Within ML-DFT (r2SCAN), YCu5 on In2AsP(110) is found to have a specific interface energy γ_i of 0.07 J m⁻².

a nickel germanide/boron phosphide (001) Schottky contact was studied in ML-DFT (r2SCAN), where its specific interface energy γ_i equals 1.23 J m⁻².

Within ML-DFT (r2SCAN), a dysprosium/cadmium telluride (001) Schottky contact is found to have a specific interface energy γ_i of -1.86 J m⁻².

Within ML-DFT (r2SCAN), TaAl3 on Si(111), with segregated Li is found to have a specific interface energy γ_i of 1.07 J m⁻².